Neural-network predictions (not simulated directly)

Calculations on MgCa<sub>3</sub>Br<sub>2</sub>Cl<sub>6</sub> [C2/m] with ML-HSE06 yield a high-frequency relative permittivity of 2.7.
Calculations on RhSi<sub>3</sub>As<sub>2</sub> [P1] with ML-r²SCAN yield an ε<sub>s</sub> of 22.
With ML-r²SCAN+rVV10, we obtain for Ti<sub>3</sub>Al(0001) (P6<sub>3</sub>/mmc)/LaCu<sub>2</sub>(0001) (P6/mmm) (remark: this method failed a lab check) a work per unit area to separate the interface into two free surfaces of 3.6 J/m^2.
Calculations on monolayer MoTe2 on PdBi2 with ML-r²SCAN+rVV10 with HSE06 band edges (remark: this method failed a lab check) yield an E<sub>c</sub> − E<sub>F</sub> at the interface of 0.4 eV.
With ML-r²SCANh, we obtain for cubic thulium oxide a high-frequency relative permittivity of 3.6.
With ML-r²SCAN0, we obtain for ferric molybdate (Fe<sub>2</sub>Mo<sub>3</sub>O<sub>12</sub>) [P-42<sub>1</sub>m] a high-frequency relative permittivity of 3.5.
With ML-HSE06 + spin-orbit coupling, we obtain for the Ga<sub>0.1875</sub>In<sub>0.8125</sub>As/In<sub>0.1875</sub>Al<sub>0.125</sub>Ga<sub>0.6875</sub>As heterojunction grown on GaAs(001) (remark: this method failed a lab check) a conduction band discontinuity ΔE<sub>c</sub> (positive if higher in In<sub>0.1875</sub>Al<sub>0.125</sub>Ga<sub>0.6875</sub>As) of 0.5 eV.
Calculations on a-Hf<sub>0.81</sub>Ti<sub>0.19</sub>O<sub>2</sub> with ML-r²SCAN (remark: a learned potential made the glass) yield a static k value of 21.
Calculations on Rh<sub>2</sub>Sc<sub>7</sub>S<sub>2</sub> [Imm2] with ML-r²SCAN yield a G of 41 GPa.
With ML-r²SCAN+rVV10 with HSE06 band edges, we obtain for I4/m Ti4O5(101) on F-43m CdSe(100) (remark: this method failed a lab check) an E<sub>c</sub> − E<sub>F</sub> at the interface of -0.2 eV.
Calculations on Y<sub>Ba</sub> in ordered BaHfSn<sub>1.5</sub>Ge<sub>1.5</sub>O<sub>9</sub> [P2<sub>1</sub>/c] (in the growth that favours it most) with ML-r²SCAN with HSE06 band edges (remark: further charges may be stable) yield a ΔH<sub>f</sub> (E<sub>F</sub> = E<sub>VBM</sub> + E<sub>g</sub>/2) of 0.4 eV.
Calculations on a-Zr<sub>0.68</sub>Al<sub>0.32</sub>O<sub>0.44</sub>N<sub>0.93</sub> with ML-r²SCAN+rVV10 (remark: a learned potential made the glass) yield a formation energy relative to the pure elements of -2.2 eV atom⁻¹.